- La3PdSn3Ge2 [P-62m]: ML-DFT-r2SCAN shear elastic modulus 19.9 GPa